Estimates, from a fitted model

# ML-estimated static dielectric constant; ML-estimated compression modulus [GPa]; ML-estimated rigidity [GPa]; ML-estimated highest phonon frequency [cm⁻¹]; ML-estimated formation energy [eV/atom]
SbMnO3 17.7 124 60 651 -1.79
K6RbPrO5 11.6 36.4 16 417 -1.80
Sn9H10O23 11.8 102 59 2554 -1.61
trigonal K2Cu2Si2O7 (P-31m, #162) 6.3 61 30 978 -2.24
Sn2SeO6 12.9 83 40 844 -1.53
barium bromochloride (BaBrCl) 8.0 31.6 15 174 -2.83
monoclinic Pr2BaRuO6 (P2_1/c, #14) 23.0 123 48 692 -2.86
Sr3Tl2Se6 17.8 33.6 17 208 -1.30
Ba2Te3Bi2O2 42.9 35.0 21 484 -1.48
CsPrNb2S7 29.0 34.2 20 452 -1.45
DyTiNbO6 27.0 155 71 867 -3.36
BaSr2Si2O7 10.9 87 43 998 -3.40
Y3AlO6 12.4 157 73 738 -3.84
TeN2O6 6.0 16.0 11 1524 -0.39
Cd0.9Zn0.1As2 16.9 46.2 22 266 -0.10
SrCoO2 12.3 97 44 619 -2.17
LaS3In 22.1 72 30 338 -1.60
HoCuO3 15.0 147 66 659 -2.33
CsAs4ClO6 9.6 20.8 14 825 -1.48
Cs2CuH14C4N6O8 4.49 16.8 9 3680 -0.81
NaPrSb2O7 16.1 133 73 817 -2.28
Eu2Sb2O7Cl2 10.7 76 36 755 -2.41
Ni0.77Fe0.23Al2O4 9.4 215 100 802 -2.87
Li2SnI4Br2 9.5 13.7 6.6 297 -0.96
FeTeSO6 9.4 44.4 26 1173 -1.43
Na4ZnMo3O12 7.3 45.9 23 912 -2.11
Si2As2O 10.4 37.5 24 802 -0.84
Sr3Ta2CoO9 26.4 157 76 848 -3.08
Fe2SiO5 13.9 162 73 1010 -2.21
HfSnO4 15.7 208 100 777 -2.93
PbSi0.7Sn0.3O3 25.9 68 36 1050 -2.13
GdLa0.02Bi1.98BrO4 22.6 73 36 519 -2.12